# Values estimated by a neural network (not first-principles results)

W(110) coating on lithium niobate-structured LiTaO3(10−10) by ML-r²SCAN+rVV10 (remark: this method failed a lab check) -> reversible work per unit area to separate the interface into two free surfaces 1.82 J/m2
Cr(110) coating on antifluorite-structured Li2O(110) by ML-r²SCAN+rVV10 (remark: this method failed a lab check) -> reversible work per unit area to separate the interface into two free surfaces 1.67 J/m2
Ag(001) coating on rock salt-structured LiF(001) by ML-r²SCAN+rVV10 (remark: this method failed a lab check) -> reversible work per unit area to separate the interface into two free surfaces 0.35 J/m2
Pt(001) coating on Ta-terminated ε-Fe2N-structured Ta2N(0001) by ML-r²SCAN+rVV10 (remark: this method failed a lab check) -> reversible work per unit area to separate the interface into two free surfaces 6.44 J/m2
Rh(111) coating on Re-terminated rhenium diboride-structured ReB2(0001) by ML-r²SCAN+rVV10 (remark: this method failed a lab check) -> reversible work per unit area to separate the interface into two free surfaces 5.67 J/m2
AgMg(110) coating on wolframite-structured InTaO4(−111) by ML-r²SCAN+rVV10 (remark: this method failed a lab check) -> reversible work per unit area to separate the interface into two free surfaces 1.52 J/m2
Nb(110) coating on ζ-Fe2N-structured V2C(111) by ML-r²SCAN+rVV10 (remark: this method failed a lab check) -> reversible work per unit area to separate the interface into two free surfaces 4.31 J/m2
Ir(001) coating on O-terminated delafossite-structured PtCoO2(0001) by ML-r²SCAN+rVV10 (remark: this method failed a lab check) -> reversible work per unit area to separate the interface into two free surfaces 3.42 J/m2